Surrogate-model predictions

{"compound": "β-Si3N4", "system": "single N vacancy next to Ta at a site normally held by Si", "method": "estimated HSE06", "remark": "shallow levels aren't counted", "thermodynamic +1/0 level above the valence band [eV]": 1.64}